The numbers that follow are not calculations or measurements: all are machine-learned estimates of what the specified method would give. Some random noise has been added.

The estimated HSE06 prediction for the binding energy (positive if they attract) (between neutral defects) of the Zn–Pd complex (Zn(Si)–Pd(Si)) in diamond cubic elemental silicon (Fd-3m, no. 227) is 0.87 eV.
At the estimated HSE06 level, the binding energy for neutral defects (isolated defects minus complex) for the Hf_i-Zr_i associate in α-germanium is 1.5 eV.
System: arsenic at the zirconium position neighboring niobium at the silicon position in zircon-type ZrSiO4; functional: estimated HSE06; binding energy of the complex (neutral pair from neutral constituents, energy cost of separating the pair): 1.66 eV.
The value we adopt for the estimated r2SCAN+rVV10 relaxed separation energy per unit area of a layer of gallium(010) on a substrate of rutile-type titanium dioxide (110) with 9.6 hydrogen atoms per square nanometre sandwiched between them (remark: this method failed a lab check: a work of adhesion's change between two substrates) is 0.92 J/m2.
The value we adopt for the estimated r2SCAN+rVV10 relaxed work of separation of platinum(111) bonded to α-cristobalite-type silica(001) with an amount of hydrogen equivalent to 0.80 ML in between (remark: this method failed a lab check: a work of adhesion's change between two substrates) is 1.5 J/m2.
Checked the estimated HSE06 binding energy for neutral defects (> 0 is attractive) for a defect pair of F substituting for Ge and Sc substituting for Ge in zinc-blende Si0.5Ge0.5 (ordered alloy) and got 2.7 eV.
With exchange and correlation described by estimated HSE06, the total neutral-cluster binding energy for a vacancy whose nearest neighbours include one Sn and two As in diamond-cubic Ge (Fd-3m) is 3.88 eV.
The value we adopt for the estimated HSE06 interstitial detachment energy (cost of moving the added interstitial far from the cluster, all species neutral) of interstitial zinc bound to a dopant-vacancy complex of composition Al2V in diamond-cubic Ge (Fd-3m) is 3.4 eV.
Entry for an overlayer of nickel monoaluminide (110) on tantalum hemicarbide (01-12) with a sheet density of 5.9e14 chromium atoms per cm² at the buried interface (remark: this method has passed no lab check, and failed one on pairs that react): estimated r2SCAN+rVV10 work of separation after relaxation = about 4.1 J/m2.
Turning to one nitrogen atom in place of a host Si atom at the lanthanum monogermanide/silicon(111) interface (remark: an idealized interface), the estimated r2SCAN segregation energy (minimum dopant energy over interface sites minus its energy within the semiconductor) amounts to -3.32 eV.
Estimated bulk-to-interface segregation energy for substitutional magnesium on the Si site at the interface that silicon(111) forms with ytterbium (remark: an idealized interface) (estimated r2SCAN): about -1.7 eV.
Within the estimated HSE06 approximation, the binding energy for neutral defects (positive means attraction) for a Fe–vacancy defect pair (FeSi–VSi) in sinoite (disilicon dinitride oxide) takes the value 3.0 eV.
This section concerns an iron-vacancy complex in Si-I, whose Eb for neutral defects (> 0 is attractive) in estimated HSE06 is 2.5 eV.
For reference, the estimated r2SCAN work of adhesion (energy per area to part the interface into relaxed surfaces, leaving the impurity where the energy is lower) for the lead(111)-on-Zr-ended zirconium tin carbide (0001) interface carrying 11.7 hydrogen atoms per square nanometre (remark: not checked against measurements) is about 0.27 J/m2.
Modelling an added vanadium atom on top of the layer with a single chlorine atom replacing Se as its nearest neighbour in ML molybdenum diselenide with estimated HSE06, one finds that the neutral-pair binding energy (positive when the pair is more stable than its separate neutral parts) is 2.5 eV.
At the estimated HSE06 level, the association energy for neutral defects (positive = bound) for a niobium–vacancy defect pair (Nb_Si–V_N) in sinoite (disilicon dinitride oxide) is about 4.4 eV.
Using estimated HSE06, we find that the association energy (neutral defects, positive means attraction) for a beryllium–chromium defect pair (Be_Al–Cr_i) in rhombohedral LaAlO3 is 5.6 eV.
